These calculated values have been blurred a little, so none is exact.

Question: For Al- or Ga-site In at the Al0.5Ga0.5As-on-GaAs(001) interface (1.56×10¹⁴ per cm²), what is the change in the band offsets of Al0.5Ga0.5As relative to GaAs in approximate HSE06? Answer: about 0.01 eV.
For Ga- or In-site Al at the In0.5Ga0.5As-on-InP(001) interface (0.72×10¹⁴ per cm²), the change in the band offsets of In0.5Ga0.5As relative to InP at the approximate r2SCAN level of theory is 0.0 eV.
For the As-on-P substitutional defect at the interface of In0.5Al0.5P on (001)-oriented In0.5Ga0.5P (1.55×10¹⁴ per cm²), we find the approximate r2SCAN change in the band offsets of In0.5Al0.5P relative to In0.5Ga0.5P to be 0.01 eV.
Entry for Al- or Ga-site Fe at the Al0.25Ga0.75As-on-GaAs(001) interface (1.56×10¹⁴ per cm²): approximate HSE06 change in the band offsets of Al0.25Ga0.75As relative to GaAs = about 0.0 eV.
Checked the approximate r2SCAN change in the band offsets of In0.25Ga0.75As relative to GaAs for the P-on-As substitutional defect at the interface of In0.25Ga0.75As on (001)-oriented GaAs (1.56×10¹⁴ per cm²) and got 0.0 eV.
We consider the N-on-Sb substitutional defect at the interface of InAs on (001)-oriented GaSb (0.66×10¹⁴ per cm²), for which the approximate r2SCAN change in the band offsets of InAs relative to GaSb is about 0.0 eV.
The predicted change in the band offsets of In0.5Al0.5As relative to InP for Al- or In-site B at the In0.5Al0.5As-on-InP(001) interface (1.43×10¹⁴ per cm²), using approximate r2SCAN, is about 0.00 eV.
For Ga- or In-site Cd at the In0.25Ga0.75N-on-GaN(0001) interface (2.85×10¹⁴ per cm²) (remark: a nearly equal site gives another shift), approximate r2SCAN gives the change in the band offsets of In0.25Ga0.75N relative to GaN as 0.18 eV.
